Estimated by a model fitted to DFT

Q: What does ML-estimated r2SCAN+rVV10 give for Cmcm TiSi2(021) on F-43m GaAs(110) (remark: this method failed a lab check: work of separation)?
A: The work of separation W_sep is 1.2 J/m2.

Q: What does ML-estimated r2SCAN+rVV10 give for V3Sb(110) (Pm-3n)/diplatinum silicide (112) (I4/mmm)?
A: The work of separation W_sep is 4.82 J/m2.

Task: estimate the ML-estimated r2SCAN+rVV10 result for P-3m1 Co2AlSi2(01-11) on Pbca PdS2(001) (remark: this method failed a lab check: work of separation).
Answer: work of separation W_sep 0.96 J/m2

Q: What does ML-estimated r2SCAN+rVV10 give for La2TiO5(100) (Pnma)/SmSI(0001) (R-3m)?
A: The work of separation W_sep is 0.45 J/m2.

Q: What does ML-estimated r2SCAN+rVV10 give for zirconium dodecaboride (111) (Fm-3m)/YCu5(0001) (P6/mmm)?
A: The work of separation W_sep is 5.24 J/m2.

Task: estimate the ML-estimated r2SCAN+rVV10 result for P6322 Ni3N(10-11) on Fm-3m PaN(111).
Answer: work of separation W_sep 4.72 J/m2

Q: What does ML-estimated r2SCAN+rVV10 give for I4/mmm TiGa3(112) on I41md TaAs(103)?
A: The work of separation W_sep is 1.99 J/m2.

Task: estimate the ML-estimated r2SCAN+rVV10 result for Fm-3m LiCl(100) on I-4 Cu2ZnSnS4(100).
Answer: work of separation W_sep 0.17 J/m2

Task: estimate the ML-estimated r2SCAN+rVV10 result for thorium monophosphide (100) (Fm-3m)/yttrium tetraboride (110) (P4/mbm).
Answer: work of separation W_sep 2.17 J/m2

Q: What does ML-estimated r2SCAN+rVV10 give for Ru2Si(001) (Pnma)/copper aluminum disulfide (101) (I-42d) (remark: this method failed a lab check: work of separation)?
A: The work of separation W_sep is 1.82 J/m2.

Task: estimate the ML-estimated r2SCAN+rVV10 result for Pnma SrRuO3(010) on Fm-3m AgBr(100) (remark: this method failed a lab check: work of separation).
Answer: work of separation W_sep 1.25 J/m2

Q: What does ML-estimated r2SCAN+rVV10 give for aluminum fluoride (01-12) (R-3c)/potassium tetrachloroplatinate (001) (P4/mmm)?
A: The work of separation W_sep is 0.21 J/m2.